Surrogate-model predictions

bulk 2H-WSe2, first-neighbour pair formed by the P_Se substitutional defect and one Na atom in place of a host W atom by ML-estimated HSE06 -> binding energy (positive if they attract) (Na_W(0) + P_Se(0) → Na_W–P_Se(0)) 1.06 eV
bixbyite Y2O3, Nb_Y-O_i complex by ML-estimated HSE06 (remark: shallow levels aren't counted) -> transition level below conduction band (-1/-2) 0.84 eV
β-Si3N4, interstitial C next to interstitial Li by estimated HSE06 -> binding energy (positive if they attract) (C_i(+1) + Li_i(+1) → C_i–Li_i(+2)) -0.31 eV
wurtzite AlN, Ga on Al's site next to interstitial C by estimated HSE06 -> pair binding energy (Ga_Al(0) + C_i(+2) → Ga_Al–C_i(+2)) 0.21 eV
A-type La2O3, single P atom replacing O immediately neighbouring a single Mn interstitial by ML-estimated HSE06 (remark: shallow levels aren't counted) -> transition level above valence band (+4/+3) 2.12 eV
monoclinic HfO2, interstitial Be and substitutional N on the O site side by side by ML-HSE06 -> complex binding energy for total charge +5 -1.01 eV
silicon, silver on the silicon site next to indium on the silicon site by estimated HSE06 -> binding energy (Fermi level at mid-gap) 0.97 eV
h-BN (P63/mmc), Mg_B-Sc_B pair by ML-predicted HSE06 (remark: shallow levels aren't counted) -> +1/0 charge-state transition energy above the VBM 1.4 eV
4H-SiC, complex of Sn substituting for Si and substitutional Te on the C sublattice by ML-predicted HSE06 -> charge-conserving binding energy for Sn_Si(0) + Te_C(+2) → Sn_Si–Te_C(+2) -0.3 eV
wurtzite ZnO (P63mc), Be_i interstitial beside arsenic at a zinc site by ML-HSE06 -> Fermi-level-dependent binding energy at mid-gap -1.07 eV
rock-salt MgO, sulfur on the oxygen site beside a Ga_O substitution by estimated HSE06 -> binding energy, neutral complex from neutral partners 0.71 eV
α-SnO (P4/nmm), O vacancy paired with a Cu interstitial by ML-predicted HSE06 -> binding energy in the neutral charge state 0.82 eV
α-GaN, zirconium in place of one gallium atom beside carbon in place of one nitrogen atom by ML-predicted HSE06 -> binding energy (positive if they attract) (C_N(-1) + Zr_Ga(+1) → C_N–Zr_Ga(0)) 0.5 eV
HfZrO4 (Pc), 1NN complex of Fe on the Hf sublattice with the Mn_i defect, an ordered alloy by ML-HSE06 -> energy released by the reaction Fe_Hf(-3) + Mn_i(-1) → Fe_Hf–Mn_i(-4) 0.3 eV
alpha-quartz SiO2, V_Si-K_i pair by estimated HSE06 (remark: shallow levels aren't counted) -> (+1/0) level measured from the valence band maximum 2.05 eV
theta-Al2O3 (C2/m), nearest-neighbor pair of W replacing an Al atom and Cl on the O site by ML-HSE06 -> binding energy of the -1 complex 2.23 eV